Surrogate-model predictions

Formula	Method	Remark	Interface separation energy [J/m²]
LaCd(111) [Pm3̄m] deposited on C(0001) [P6₃/mmc]	ML-estimated r²SCAN+rVV10	-	0.84
Ta(110) [Im3̄m] deposited on Nb₃B₄(101) [Immm]	ML-estimated r²SCAN+rVV10	-	6.42
P63/mmc Ti3Al(0001) on Pm-3m Sr3SnO(110)	ML-estimated r²SCAN+rVV10	-	1.28
NdCd(100) [Pm3̄m] deposited on CoSi₂(110) [Fm3̄m]	ML-estimated r²SCAN+rVV10	-	3.22
LaBO₃(011) [Pnma] deposited on MoSe₂(0001) [P6₃/mmc]	ML-estimated r²SCAN+rVV10	-	0.41
Ta₂AlC(0001) [P6₃/mmc] deposited on Cu₂O(111) [Pn3̄m]	ML-estimated r²SCAN+rVV10	this method failed a lab check: work of separation	3.73
NbGe₂(101̄0) [P6₂22] deposited on FeNi(101) [P4/mmm]	ML-estimated r²SCAN+rVV10	-	3.16
Sn(100) [I4₁/amd] deposited on Cu₃TaSe₄(110) [P4̄3m]	ML-estimated r²SCAN+rVV10	this method failed a lab check: work of separation	0.67